The oxygen self-interstitial ($\mathrm{O_{i}}$) in Ge$_{3}$O$_{8}$Si in #154 was studied in ML-HSE06 (remark: further charges may be stable), where its transition level above valence band (+1/0) equals 1.67 eV.